README: all listed values are machine-learned estimates of what the stated method would give and should not be cited as calculations or measurements. Some random noise has been added.

Density functional theory with ML-estimated r2SCAN meta-GGA puts the impurity-modified work of separation for the CuPd(110)/ZnGa2O4(001) interface after the addition of a sheet density of 2.9e14 C atoms per cm² (remark: not checked against measurements) at about 1.0 J m⁻².
Evaluating the work of separation (relaxed, with the impurity staying on whichever surface gives the lower energy) for TiN(001) bonded to Nb2O5(111) with an amount of B equivalent to 0.55 ML in between (remark: this method failed a lab check: a work of adhesion's change between two substrates) with ML-estimated r²SCAN+rVV10 gives 1.2 J m⁻².
If ML-estimated r2SCAN meta-GGA is used for the Al(001)/Al-ended AlB2(0001) boundary decorated with Cl at a coverage of 0.18 ML (remark: not checked against measurements), the resulting work of separation (relaxed, with the impurity staying on whichever surface gives the lower energy) is about 1.1 J m⁻².
For SnO2(110) covered first with S at an areal density of 3.5 nm^-2 and then with Ag(001) (remark: this method failed a lab check: a work of adhesion's change between two substrates), the relaxed separation energy per unit area at the ML-estimated r²SCAN+rVV10 level of theory is 1.0 J m⁻².
With exchange and correlation described by ML-estimated r²SCAN+rVV10, the film-substrate work of separation (including relaxation, with the impurity remaining on the surface where it is more stable) for Pd-ended PdCoO2(0001) covered first with 10.2 H atoms per square nanometre and then with Fe(110) (remark: this method has passed no lab check, and failed one on pairs that react) is 4.0 J m⁻².
Evaluating the relaxed separation work for tetragonal zirconia-type HfO2(001) covered first with 3.1e14 atoms/cm² of S and then with Co(0001) (remark: this method failed a lab check: a work of adhesion's change between two substrates) with ML-estimated r²SCAN+rVV10 gives about 0.55 J m⁻².
